# Learned estimates of DFT results (not first-principles results)

ML-r2SCAN+rVV10 gives amorphous Zr77La23 oxide (remark: a learned potential made the glass) a Young modulus of 122 GPa.
ML-r2SCAN with HSE06 band edges gives a film of ZrB12 on GaAs(001) (remark: this method failed a lab check) an Ec − EF at the interface of 0.45 eV.
ML-r2SCAN+rVV10 with HSE06 band edges gives tetragonal GeO2(110)/cubic CdTe(100) a hole barrier from GeO2 into CdTe of -3.07 eV.
ML-r2SCAN meta-GGA predicts that Co0.69Y0.31 glass (remark: a learned potential made the glass) has a mass density of 6.72 g/cm3.
ML-r2SCAN meta-GGA predicts that the (100) surface of monoclinic ZnGe2P2S4O6 in P21/c (from the bulk band edges) has an IP of 7.08 eV.
ML-r2SCAN+rVV10 predicts that GeSiOx glass (Ge:Si = 60:40) (remark: a learned potential made the glass) has a mass density of 3.08 g/cm3.
an ML model of the study of a defect (r2SCAN+rVV10, against HSE06's band edges, with one trapped carrier's self-interaction removed) gives a substitutional Ag impurity at the Cd site in orthorhombic ordered Mg0.25Cd0.75Te in Amm2 (remark: further charges may be stable) a mid-gap defect formation energy in the most favourable chemical-potential limit of 0.30 eV.
ML-r2SCAN meta-GGA gives P0.8B0.2Ox glass (remark: a learned potential made the glass) a static relative permittivity of 4.89.
ML-r2SCAN meta-GGA gives the (100) surface of monoclinic ordered Sr0.25Ca0.75Ga2Pd2 in C2/m a work function of 3.29 eV.
ML-r2SCAN meta-GGA predicts that the (110) surface of Mg5Ni6Al in Immm has a work function of 3.95 eV.
ML-r2SCAN meta-GGA predicts that a film of ErSb on Si(001), with Se segregated at the interface has an interface energy of 0.75 J m-2.
ML-r2SCAN meta-GGA gives tetragonal ordered ZnSe0.5S0.5 in P-4m2 (calculated at 300 K) a kL (no isotope scattering) of 20.4 W/(m K).
ML-r2SCAN with hybrid band edges predicts that amorphous Al0.8Zr0.2Se1.37N0.15 on InAs (remark: a learned potential made the glass; this method failed a lab check) has an electron barrier height of 2.51 eV.
ML-r2SCAN+rVV10 gives tetragonal CsRhS4 in P4/nbm an average electron effective mass of 0.93 m_0.
ML-r2SCAN+rVV10 with HSE06 band edges gives the Rh(001)/fluorite-structured ThO2(111) interface an Ec − EF at the interface of 2.83 eV.
ML-BEEF-vdW, on RPBE's structures predicts that the (110) surface of orthorhombic NiPdSn2 in Pmn21 has an energy of adsorption Ead of oxygen at the BEEF-vdW level of 0.75 eV.
ML-r2SCANh predicts that orthorhombic Ba5Ta2O10 in Cmc21 (remark: without LO-TO splitting) has a highest-frequency Γ mode without LO–TO splitting of 819 cm⁻¹.
ML-r2SCAN with hybrid band edges gives the amorphous Al0.5Si0.5O1.07N0.46/GaN heterojunction (remark: a learned potential made the glass; this method failed a lab check) an electron barrier height of 2.92 eV.
ML-r2SCAN meta-GGA gives rhombohedral YbZr2VAg2P2 in R-3m a bulk modulus of 100 GPa.
ML-r2SCAN meta-GGA gives a neutral Co vacancy in monoclinic ZrCoP in P21/m (cobalt-rich environment) a formation energy of 0.85 eV.
ML-r2SCAN meta-GGA predicts that trigonal Na2W2HAsO10 in P3221 has an average electron effective mass of 3.4 m_0.
an ML model of a dielectric-dependent hybrid + spin-orbit coupling gives the BaTiO3/Ba0.5Ca0.5Hf0.5Ti0.5O3 heterojunction on LaScO3(001) (remark: this method failed a lab check) a hole barrier from BaTiO3 into Ba0.5Ca0.5Hf0.5Ti0.5O3 of 0.54 eV.
ML-r2SCAN+rVV10 with HSE06 band edges gives P3121 B2O3(01-11) on I-42d CuInSe2(110) a hole barrier from B2O3 into CuInSe2 of -4.35 eV.
ML-r2SCAN meta-GGA predicts that the (001) surface of Sc4TiSi4 in I4/m has a work function of 3.93 eV.